Estimates, from a fitted model

If I recall correctly, Cl₃Cs₄O₁₅Sb has an ML-estimated point of fusion of 597 K.
In the case of Ag₃La₇, the room-temperature ML-estimated melting temperature is 1000 kelvins.
Slide 4: HgI₄Rb₂ at a glance
ML-estimated melting point: 595 K